Sn2MoO6 in P21/c, (011) surface | ML-r2SCAN+rVV10 | surface energy per unit area: 1.29 J/m^2
cadmium indium telluride (Cd<sub>3</sub>In<sub>4</sub>Te<sub>9</sub>) in C2, (10-3) surface | ML-r2SCAN+rVV10 | surface energy per unit area: 0.46 J/m^2
yttrium borate in Pnma, (011) surface | ML-GGA-PBEsol | surface energy per unit area: 0.98 J/m^2
Sr-Rh-Bi compound Sr<sub>2</sub>Rh<sub>3</sub>Bi<sub>5</sub> in Ibam, (121) surface | ML-r2SCAN+rVV10 | surface energy per unit area: 0.78 J/m^2
potassium alanate in Pnc2, (010) surface | ML-r²SCAN | surface energy per unit area: 0.24 J/m^2
Li2BaMn2Si2 in R-3m, (01-15) surface | ML-r2SCAN+rVV10 | surface energy per unit area: 0.91 J/m^2
Fe<sub>7</sub>Co<sub>2</sub>Ge<sub>7</sub>Ir<sub>31</sub>Pt<sub>2</sub> in I4/mcm, (112) surface | ML-r²SCAN | surface energy per unit area: 2.24 J/m^2
CdSiN<sub>2</sub> in P-42c, (110) surface | ML-r2SCAN+rVV10 | surface energy per unit area: 1.94 J/m^2